Estimates for ideal, clean interfaces

orthorhombic V2C(010)/monoclinic Pt5Se4(001) interface by ML-predicted r2SCAN+rVV10 -> work of separation 2.7 J/m²
fcc Au(100)/monoclinic Zn2V2O7(021) interface by ML-predicted r2SCAN+rVV10 (remark: this method failed a lab check: work of separation) -> work of separation 0.5 J/m²
tetragonal NbAs(101)/cubic SrMg(110) interface by ML-predicted r2SCAN+rVV10 -> work of separation 2.2 J/m²
hexagonal Sc5Si3(0001)/hexagonal Mo2GaC(0001) interface by ML-predicted r2SCAN+rVV10 -> work of separation 4.3 J/m²
hexagonal Ti2InN(10-10)/hexagonal Re(0001) interface by ML-predicted r2SCAN+rVV10 -> work of separation 2.4 J/m²
P63/mmc Ti2AlC(0001) on Fd-3m TiW(100) [bcc (100)] by ML-predicted r2SCAN+rVV10 -> work of separation 3.7 J/m²
Fm-3m YSe(100) on P4/mmm MnPt(101) by ML-predicted r2SCAN+rVV10 -> work of separation 2 J/m²
rhombohedral AgScO2(0001)/cubic ZnS(100) interface by ML-predicted r2SCAN+rVV10 -> work of separation 2 J/m²
cubic SrHg(110)/orthorhombic Li2PdO2(001) interface by ML-predicted r2SCAN+rVV10 (remark: this method failed a lab check: work of separation) -> work of separation 1 J/m²
cubic Co2MnGa(110)/monoclinic Nb2Se(001) interface by ML-predicted r2SCAN+rVV10 -> work of separation 2.1 J/m²
film of Cu(001) on Co-terminated CoSi(111) by ML-predicted r2SCAN+rVV10 (remark: this method has passed no lab check, and failed one on pairs that react) -> work of separation 3 J/m²
cubic TiW(111) [bcc (111)]/rhombohedral LaCuO3(01-12) interface by ML-predicted r2SCAN+rVV10 -> work of separation 8.2 J/m²
Pm-3m LaB6(111) on Pnnm OsP2(001) by ML-predicted r2SCAN+rVV10 (remark: this method failed a lab check: work of separation) -> work of separation 2.4 J/m²
film of Re(0001) on MoB2(10−14) by ML-predicted r2SCAN+rVV10 (remark: this method has passed no lab check, and failed one on pairs that react) -> work of separation 4.4 J/m²
orthorhombic Fe3Al2Si4(010)/β-W(110) interface by ML-predicted r2SCAN+rVV10 -> work of separation 5.4 J/m²
trigonal HfTe2(0001)/L21 Co2FeAl(100) interface by ML-predicted r2SCAN+rVV10 -> work of separation 1.5 J/m²
tetragonal Mo3B2(110)/matlockite-type PbBrF(001) interface by ML-predicted r2SCAN+rVV10 (remark: this method failed a lab check: work of separation) -> work of separation 0.9 J/m²
Pca21 ZrO2(100) on R-3m BaGeF6(10-10) by ML-predicted r2SCAN+rVV10 -> work of separation 0.7 J/m²
tetragonal Ir3Si(110)/cubic Co2MnSi(110) interface by ML-predicted r2SCAN+rVV10 -> work of separation 4.7 J/m²
tetragonal TiAl(001)/L12 NbIr3(110) interface by ML-predicted r2SCAN+rVV10 -> work of separation 6.4 J/m²
Pm-3m Ni3Si(110) on P63/mmc Dy(10-11) by ML-predicted r2SCAN+rVV10 -> work of separation 4.1 J/m²
face-centered cubic Ag(110)/orthorhombic TcP3(100) interface by ML-predicted r2SCAN+rVV10 (remark: this method failed a lab check: work of separation) -> work of separation 1.6 J/m²
tetragonal CsAuCl3(112)/cubic Rb2TeCl6(110) interface by ML-predicted r2SCAN+rVV10 -> work of separation 0.2 J/m²
cubic V3Sb(110)/hexagonal ZnO(10-10) interface by ML-predicted r2SCAN+rVV10 (remark: this method failed a lab check: work of separation) -> work of separation 3.4 J/m²